Estimates, from a fitted model

# ML-estimated band gap E_g [eV]; ML-estimated thermal conductivity κ [W/(cm K)]; ML-estimated formation enthalpy [eV per atom]; ML-estimated volume per atom [Å³]
Na0.63K0.37AsSe2 (Cc) | 1.9, 0.0085, -0.62, 27.6
NaPS2 | 2.6, 0.0194, -0.72, 22.4
cesium palladium selenide Cs2Pd3Se4 | 1.4, 0.0115, -0.78, 28.7
CoCuSiO4 | 2.8, 0.0373, -2.0, 10.52
rubidium neodymium copper selenide RbNd2CuSe4 | 1.6, 0.0116, -1.7, 27.6
hafnium thallium sulfide Hf0.96Tl0.04S2 | 1.9, 0.056, -1.7, 22.7
thallium sodium thulium sulfide Tl0.98Na0.02TmS2 | 2.0, 0.0116, -1.7, 25.2
Li1.7Ag0.3In2GeSe6 | 2.1, 0.0125, -0.74, 25.8
KTa3S0.06Te1.94O12 | 4.0, 0.0178, -2.4, 14.87
Co3In2Br2O5 (I4/mmm) | 2.5, 0.0349, -1.4, 15.84
MnS2O5 | 4.1, 0.0280, -1.5, 14.25
EuAlSr0.9Ce0.1O3F2 | 3.2, 0.0353, -3.7, 13.13
CuSbPbO1.22Se1.78 | 1.1, 0.0059, -0.68, 20.8
InO6SbCa2 | 4.0, 0.0383, -2.5, 12.45
ZnBiClO2 | 3.2, 0.0150, -1.5, 17.66
AgIr2(P2O7)2 (P-1) | 1.9, 0.0380, -1.8, 12.39
HgW0.06Mo0.94O4 | 3.4, 0.0184, -1.5, 13.66
Ba2InSb0.1Bi0.9Te5 | 1.2, 0.00451, -1.1, 36.1
Ba10ZrGa2Se3S12 | 2.6, 0.0073, -2.1, 28.2
Hf0.99Na0.01S2 | 2.0, 0.073, -1.8, 22.3
MnCu2Ge3H4O12 | 2.9, 0.0300, -1.5, 10.70
Rb2TeMoO6 | 3.7, 0.0104, -1.9, 17.68
Mn3Ge2Te6 | 0.8, 0.0160, -0.34, 27.6
Cu2GePbSe4 | 1.3, 0.0093, -0.35, 23.7
Sn3Ir2S3 | 0.74, 0.110, -0.59, 20.5
praseodymium osmium oxide Pr2Os2O7 | 0.09, 0.0345, -2.4, 12.65
EuBr2 (P21/c) | 3.5, 0.0095, -2.4, 31.8
Cs4PH8C2O4F | 4.4, 0.0063, -1.2, 16.40
CsPbI0.72Br2.28 | 2.2, 0.00231, -1.3, 40.4
ZnZrAs2 | 0.60, 0.0363, -0.77, 20.5
KCsBi2Se4 | 0.9, 0.0055, -0.78, 32.3
SbSeRh0.92Ga0.08 | 0.67, 0.0438, -0.59, 20.2